Machine-learning estimates, not calculations

alpha-quartz SiO2 (P3221), single Y atom replacing Si in the first coordination shell of As at a site normally held by O
functional: ML-predicted HSE06
remark: shallow levels aren't counted
transition level below conduction band (+1/0): 4.9 eV